Q: What does ML-r²SCAN+rVV10 with HSE06 band edges give for a film of TiSi₂ (010) [Cmcm] on tetragonal Sr₃Ti₂O₇ (001) (remark: this method failed a lab check)?
A: The n-SBH is 0.1 eV.

Task: estimate the ML-r²SCAN+rVV10 with HSE06 band edges result for a film of orthorhombic Pt₂Ge₃ (100) on rhombohedral NaBiO₃ (0001) (remark: this method failed a lab check).
Answer: n-SBH -0.7 eV

Q: What does ML-r²SCAN+rVV10 with HSE06 band edges give for Fd-3m TiW(111) [bcc (111)] on R-3 MnTiO3(0001) (remark: this method failed a lab check)?
A: The n-SBH is 0.8 eV.

Q: What does ML-r²SCAN+rVV10 with HSE06 band edges give for Fm-3m Au(111) on R-3c SeO3(11-20) (remark: this method failed a lab check)?
A: The n-SBH is 0.0 eV.

Q: What does ML-r²SCAN+rVV10 with HSE06 band edges give for a film of bcc Na (110) on orthorhombic MoO₃ (100) (remark: this method failed a lab check)?
A: The n-SBH is 0.2 eV.

Q: What does ML-r²SCAN+rVV10 with HSE06 band edges give for a film of NaCl-type ErAs (100) on perovskite CaSnO₃ (001) (remark: this method failed a lab check; 4f levels left out)?
A: The n-SBH is 0.5 eV.

Task: estimate the ML-r²SCAN+rVV10 with HSE06 band edges result for a film of CrB-type NiB (111) on NaCl-type LuN (100) (remark: this method failed a lab check).
Answer: n-SBH 0.1 eV

Q: What does ML-r²SCAN+rVV10 with HSE06 band edges give for Fm-3m Ag(111) on R-3m Ba3As2O8(0001), fit 2 (remark: this method failed a lab check)?
A: The n-SBH is 3.6 eV.

Task: estimate the ML-r²SCAN+rVV10 with HSE06 band edges result for a film of hexagonal C (0001) on chalcopyrite CuInTe₂ (103) (remark: this method failed a lab check).
Answer: n-SBH 0.3 eV

Q: What does ML-r²SCAN+rVV10 with HSE06 band edges give for Fddd TiSi2(001) on Fm-3m MgS(100) (remark: this method failed a lab check)?
A: The n-SBH is 1.2 eV.

Task: estimate the ML-r²SCAN+rVV10 with HSE06 band edges result for a film of face-centered cubic Ag (111) on cubic Na₂Se (111) (remark: this method failed a lab check).
Answer: n-SBH 1.0 eV

Task: estimate the ML-r²SCAN+rVV10 with HSE06 band edges result for a film of hexagonal WB₂ (0001) on hexagonal BaAgP (101̄0) (remark: this method failed a lab check).
Answer: n-SBH 0.7 eV

Task: estimate the ML-r²SCAN+rVV10 with HSE06 band edges result for P6422 TaSi2(0001) on R-3m LiCoO2(0001), fit 2 (remark: this method failed a lab check).
Answer: n-SBH 1.8 eV

Task: estimate the ML-r²SCAN+rVV10 with HSE06 band edges result for a film of tetragonal ZrH₂ (101) on rhombohedral Ga₇Te₁₀ (011̄2) (remark: this method failed a lab check).
Answer: n-SBH 0.8 eV

Task: estimate the ML-r²SCAN+rVV10 with HSE06 band edges result for a film of hexagonal Hf₅Ge₃ (0001) on rock-salt CdO (100) (remark: this method failed a lab check).
Answer: n-SBH -1.1 eV

Q: What does ML-r²SCAN+rVV10 with HSE06 band edges give for a film of tetragonal TiAl₃ (112) on cubic CaF₂ (111) (remark: this method failed a lab check)?
A: The n-SBH is 2.7 eV.

Task: estimate the ML-r²SCAN+rVV10 with HSE06 band edges result for a film of hexagonal NdGa₂ (101̄2) on cubic GaAs (110) (remark: this method failed a lab check; 4f levels left out).
Answer: n-SBH 0.8 eV

Q: What does ML-r²SCAN+rVV10 with HSE06 band edges give for a film of perovskite Ti₃AlN (110) on tetragonal BiOCl (001) (remark: this method failed a lab check)?
A: The n-SBH is -0.1 eV.

Task: estimate the ML-r²SCAN+rVV10 with HSE06 band edges result for a film of cubic FeRh (110) on cubic ZnS (110), fit 3 (remark: this method failed a lab check).
Answer: n-SBH 1.1 eV

Q: What does ML-r²SCAN+rVV10 with HSE06 band edges give for a film of tetragonal NbPd₃ (112) on cubic MgSe (100), fit 2 (remark: this method failed a lab check)?
A: The n-SBH is 0.4 eV.

Task: estimate the ML-r²SCAN+rVV10 with HSE06 band edges result for a film of cubic CoSi₂ (110) on cubic ScF₃ (110) (remark: this method failed a lab check).
Answer: n-SBH 2.4 eV

Task: estimate the ML-r²SCAN+rVV10 with HSE06 band edges result for a film of tetragonal Mo₅Si₃ (110) on cubic AlSb (110) (remark: this method failed a lab check).
Answer: n-SBH 0.9 eV

Task: estimate the ML-r²SCAN+rVV10 with HSE06 band edges result for a film of face-centered cubic Ag (111) on tetragonal Ca₃BN₃ (110) (remark: this method failed a lab check).
Answer: n-SBH 0.7 eV

Task: estimate the ML-r²SCAN+rVV10 with HSE06 band edges result for P6/mmm ZrB2(11-20) on F-43m AlAs(110) (remark: this method failed a lab check).
Answer: n-SBH 0.8 eV